## URh2Rb2Se6 (space group #12), antisite Se on the U sublattice
ML-HSE06 results
remark: further charges may be stable
charge-state transition level (0/−) under the CBM: 0.6 eV

## C8H12Ag2O4 (space group P21/c), Ag vacancy
ML-DD-RSH-CAM results
remark: further charges may be stable
charge-state transition level (0/−) under the CBM: 3.7 eV

## InBiSe (space group Pm), V(Se) center
ML-HSE06 results
remark: further charges may be stable
charge-state transition level (0/−) under the CBM: 0.2 eV

## CuAlTe2 (space group I-42d), Si on Al's site
ML-HSE06 results
remark: further charges may be stable
charge-state transition level (0/−) under the CBM: 0.9 eV

## Sn3As8 (space group I213), C(As) center
ML-HSE06 results
remark: further charges may be stable
charge-state transition level (0/−) under the CBM: 0.7 eV

## KNaLiP7 (space group Pbca), V(P) center
ML-HSE06 results
remark: further charges may be stable
charge-state transition level (0/−) under the CBM: 1.2 eV

## CuYO2 (space group P63/mmc), interstitial O
ML-r2SCAN with HSE06 band edges results
remark: further charges may be stable
charge-state transition level (0/−) under the CBM: 2.3 eV

## NbS3 (space group P21/c), Sb on S's site
ML-r2SCAN+rVV10 with HSE06 band edges results
remark: further charges may be stable
charge-state transition level (0/−) under the CBM: 0.2 eV

## Sr4As2O (space group I4/mmm), Mo(As) center
ML-HSE06 results
remark: further charges may be stable
charge-state transition level (0/−) under the CBM: 0.4 eV

## Sr4CeTh3P8 (space group R-3m), Mn on Th's site
ML-HSE06 results
remark: further charges may be stable
charge-state transition level (0/−) under the CBM: 0.8 eV

## HgCd3Se4 (space group Pmn21), Li on Hg's site
ML-r2SCAN+rVV10 with HSE06 band edges results
remark: further charges may be stable
charge-state transition level (0/−) under the CBM: 1.1 eV

## ThOSe (space group P4/nmm), Sr on Th's site
ML-HSE06 results
remark: further charges may be stable
charge-state transition level (0/−) under the CBM: 1.7 eV

## Mg2V2O7 (space group P-1), Cu(Mg) center
ML-r2SCAN with HSE06 band edges results
remark: further charges may be stable
charge-state transition level (0/−) under the CBM: 1.1 eV

## Ag2HgSiTe3S (space group Cm), S vacancy
ML-HSE06 results
remark: further charges may be stable
charge-state transition level (0/−) under the CBM: 0.1 eV

## InAsSe3 (space group Pnma), Mg(In) center
ML-r2SCAN+rVV10 with HSE06 band edges results
remark: further charges may be stable
charge-state transition level (0/−) under the CBM: 1.0 eV

## YZnPO (space group R-3m), Zr(Y) center
ML-r2SCAN with HSE06 band edges results
remark: further charges may be stable
charge-state transition level (0/−) under the CBM: 0.4 eV

## β-Ca3Al2N4, Mn(Al) center
ML-r2SCAN with HSE06 band edges results
remark: further charges may be stable
charge-state transition level (0/−) under the CBM: 1.8 eV

## CuInGeSe4 (space group I-4), Mg(In) center
ML-HSE06 results
remark: further charges may be stable
charge-state transition level (0/−) under the CBM: 1.6 eV

## CaGeO3 (space group Pnma), Li(Ca) center
ML-r2SCAN with HSE06 band edges results
remark: further charges may be stable
charge-state transition level (0/−) under the CBM: 3.1 eV

## CsGd2CuTe4 (space group C2/m), Bi on Te's site
ML-HSE06 results
remark: further charges may be stable
charge-state transition level (0/−) under the CBM: 0.9 eV

## YScO3 (space group Ibca), vanadium replacing Y
ML-HSE06 results
remark: further charges may be stable
charge-state transition level (0/−) under the CBM: 1.6 eV

## Sr2ScGaS5 (space group Cmc21), O(S) center
ML-HSE06 results
remark: further charges may be stable
charge-state transition level (0/−) under the CBM: 0.0 eV

## RbNaIn2Se4 (space group P21/c), Sn on In's site
ML-DD-RSH-CAM results
remark: further charges may be stable
charge-state transition level (0/−) under the CBM: 0.7 eV

## ordered InAs0.75P0.25 (space group Pmm2), S(P) center
ML-r2SCAN+rVV10 with HSE06 band edges results
remark: further charges may be stable
charge-state transition level (0/−) under the CBM: 0.0 eV

## RbGa3(SeO3)2F6 (space group P63mc), Rb on F's site
ML-r2SCAN with HSE06 band edges results
remark: further charges may be stable
charge-state transition level (0/−) under the CBM: 1.9 eV

## Ag2MgGeS4 (space group Pmn21), V(Ag) center
ML-r2SCAN with HSE06 band edges results
remark: further charges may be stable
charge-state transition level (0/−) under the CBM: 2.1 eV

## KNdS2 (space group R-3m), vanadium replacing Nd
ML-r2SCAN+rVV10 with HSE06 band edges results
remark: further charges may be stable; 4f levels left out
charge-state transition level (0/−) under the CBM: 1.1 eV

## Nb2Se9 (space group P-1), interstitial H
ML-HSE06 results
remark: further charges may be stable
charge-state transition level (0/−) under the CBM: 0.8 eV

## CuGa2AsS2 (space group I-4m2), Mg(Ga) center
ML-HSE06 results
remark: further charges may be stable
charge-state transition level (0/−) under the CBM: 1.1 eV

## MoSeO (space group P63mc), N(O) center
ML-r2SCAN+rVV10 with HSE06 band edges results
remark: further charges may be stable
charge-state transition level (0/−) under the CBM: 1.2 eV

## Er2SiO4Se (space group Pbcm), Si(Se) center
ML-DD-RSH-CAM results
remark: further charges may be stable; 4f levels left out
charge-state transition level (0/−) under the CBM: 1.7 eV

## Ti3N4 (space group I-43d), Nb(Ti) center
ML-HSE06 results
remark: further charges may be stable
charge-state transition level (0/−) under the CBM: 0.0 eV